A fitted model's guesses for known or invented materials (not simulated directly):

Formula  Symmetry  Theory  Im ε_inter at ħω = 5 eV
ScCaGaAl  F-43m  ML-r²SCAN  5.46
ScHfSi4  Amm2  ML-r²SCAN  13.2
Sr4Bi3I  Im-3m  ML-r2SCAN+rVV10  6.70
Pt3IrS8  R-3m  ML-r2SCAN+rVV10  7.09
HfZr3Bi4  Pmmn  ML-r2SCAN+rVV10  11.9
SrZnPtGe2  P4/nmm  ML-r²SCAN  7.24
Sr3La15In2Co3Sn8  Pmmm  ML-r2SCAN+rVV10  7.11
Ba2SrSi6  P6/mmm  ML-r²SCAN  6.87
YPdAu2  Cmcm  ML-r²SCAN  7.19
BaLu2Te4Pt3  C2/m  ML-r²SCAN  8.6
Rh9Ir2Al  P4/mmm  ML-r²SCAN  5.19
Ni5AgZn4  P4/mmm  ML-r²SCAN  7.58
TiCu4Au5  P4/mmm  ML-r²SCAN  5.70
Sc6Ag5Ga  Cmmm  ML-r²SCAN  6.60
YScIn5  P4/mmm  ML-r²SCAN  6.69
Sc2Al3Ga2Ru2  P21/m  ML-r²SCAN  10.6